Estimates for ideal, clean interfaces

surrogate r2SCAN+rVV10 run on silver(100) (Fm3̄m)/RbHoSe₂(101̄1) (R3̄m) (remark: this method failed a lab check: work of separation) finished: work of separation per unit area = 0.67 J/m2